Values estimated by a neural network for known or invented materials (not simulated directly).

We ran ML-r2SCAN and r2SCAN+rVV10 on PbMg8Hg3S12 (P1) and found that its static dielectric constant κ is 10.5.

When triclinic Cu3Li5Nb4O12 (P1, no. 1) is calculated with ML-r2SCAN+U, the static dielectric constant κ is 23.2.

When KCN4HO5 (Cc) is calculated with ML-r²SCAN, the static dielectric constant κ is 4.64.

When rock-salt sodium hydride is calculated with ML-r²SCAN, the static dielectric constant κ is 7.4.

When monoclinic BiCuF6Rb (C2/c, no. 15) is calculated with ML-r2SCAN+U and HSE06, the static dielectric constant κ is 9.2.

When tetragonal ZnTa2O6 (zinc tantalate) (P42/mnm, no. 136) is calculated with ML-r²SCAN, the static dielectric constant κ is 40.7.

When monoclinic K2MoO10U2 (P21/c, no. 14) is calculated with ML-r²SCAN, the static dielectric constant κ is 11.1.

We ran ML-r²SCAN on tetragonal B6Cd3HfO18Si2 (I-4, no. 82) and found that its static dielectric constant κ is 10.3.

When monoclinic AlCoLa2O6 (P21/c, no. 14) is calculated with ML-r2SCAN+U and HSE06, the static dielectric constant κ is 21.8.

We ran ML-r2SCANh on monoclinic Ba2O8Ti3 (C2/m, no. 12) and found that its static dielectric constant κ is 51.6.

When GaNaO8Si3 feldspar is calculated with ML-r²SCAN, the static dielectric constant κ is 5.84.

We ran ML-r2SCANh on tetragonal Al2InKTe4 (I422, no. 97) and found that its static dielectric constant κ is 19.2.

When trigonal CaErHfO7Sb (P312, no. 149) is calculated with ML-r²SCAN, the static dielectric constant κ is 13.9.

We ran ML-r²SCAN on Ca4Ag3SnS3F7 (Cc) and found that its static dielectric constant κ is 21.4.

When CsNdBeTe3 (Cmcm) is calculated with ML-r2SCAN and r2SCAN+rVV10, the static dielectric constant κ is 11.4.

When AlAgSb3PS8 (Pmc21) is calculated with ML-r2SCAN and r2SCAN+rVV10, the static dielectric constant κ is 23.9.